Neural-network predictions (not simulated directly):

At the ML-r2SCAN level, NaSr(CO3)(OH) in Pc shows a largest clamped film e31f of 0.58 C/m².